| Crystal | Space group | Case | Method | Remark | (1+/0) defect level above the top of the valence band [eV] |
|---|---|---|---|---|---|
| diamond (carbon) | - | substitutional Te (Te_C) | ML-hybrid DFT (HSE06) | further charges may be stable | 3.11 |
| NaSrPO4 | Pna21 | F on O's site | ML-r²SCAN with HSE06 band edges | further charges may be stable | 4.60 |
| Sc2ZnGeN4 | I-42m | N monovacancy (V_N) | ML-DD-RSH-CAM | further charges may be stable | 3.02 |
| K2Te (potassium telluride) | Fm-3m | Te monovacancy (V_Te) | ML-DD-RSH-CAM | further charges may be stable | 3.02 |
| HfAg2F6 | P-62m | substitutional Sc on the Hf site (Sc_Hf) | ML-r²SCAN with HSE06 band edges | further charges may be stable | 0.77 |
| BaSiO3 (barium metasilicate) | R-3m | substitutional C on the O site (C_O) | ML-r²SCAN with HSE06 band edges | further charges may be stable | 2.39 |
| Mg2As2O7 (magnesium pyroarsenate) | P-1 | native O interstitial (O_i) | ML-hybrid DFT (HSE06) | further charges may be stable | 1.50 |
| Zn2BaP2 | P-3m1 | substitutional Te on the P site (Te_P) | ML-hybrid DFT (HSE06) | further charges may be stable | 1.08 |
| Bi2Se3 (bismuth selenide) | R-3m | substitutional Zr on the Bi site (Zr_Bi) | ML-r²SCAN+rVV10 with HSE06 band edges | further charges may be stable | 0.78 |
| SrSe (strontium selenide) | Fm-3m | substitutional La on the Sr site (La_Sr) | ML-r²SCAN+rVV10 with HSE06 band edges | further charges may be stable | 3.00 |
| K11Cd2Sb5 | P-1 | Sb vacancy | ML-r²SCAN with HSE06 band edges | further charges may be stable | 1.17 |
| IrSbSe4 | P21/c | interstitial Sb | ML-r²SCAN+rVV10 with HSE06 band edges | further charges may be stable | 0.68 |
| HfSe3 (hafnium triselenide) | P2_1/m | substitutional H on the Se site (H_Se) | ML-r²SCAN+rVV10 with HSE06 band edges | further charges may be stable | 0.55 |
| Cu2CdGeSe4 (copper cadmium germanium selenide) | Pmn2_1 | substitutional Cr on the Cd site (Cr_Cd) | ML-DD-RSH-CAM | further charges may be stable | 0.36 |
| ScBiTe3 | P2_1/m | substitutional Sb on the Te site (Sb_Te) | ML-hybrid DFT (HSE06) | further charges may be stable | 0.05 |
| Sr5OSe4 | Pm | Se-on-O antisite defect (Se_O) | ML-hybrid DFT (HSE06) | further charges may be stable | 0.16 |
| Cs5BiMo4O16 | C2/c | N on O's site | ML-r²SCAN with HSE06 band edges | further charges may be stable | 1.23 |
| WSe2 | P63/mmc | F on Se's site | ML-r²SCAN+rVV10 with HSE06 band edges | further charges may be stable | 0.70 |
| WS2 (tungsten disulfide) | P6_3/mmc | substitutional Br on the S site (Br_S) | ML-hybrid DFT (HSE06) | further charges may be stable | 1.21 |
| GaYN2 | P6_3mc | native Y interstitial (Y_i) | ML-hybrid DFT (HSE06) | further charges may be stable | 2.57 |
| Bi2Fe2O5 | Pnma | O vacancy | ML-DD-RSH-CAM | further charges may be stable | 1.43 |
| Bi11Sc12SbO36 | P1 | interstitial Bi | ML-hybrid DFT (HSE06) | further charges may be stable | 2.42 |
| Na5SnAs3 | P21/c | Te on As's site | ML-hybrid DFT (HSE06) | further charges may be stable | 1.08 |
| SiO2 (silica) | P3_221 | substitutional C on the Si site (C_Si) | ML-DFT (r2SCAN) | further charges may be stable | 1.15 |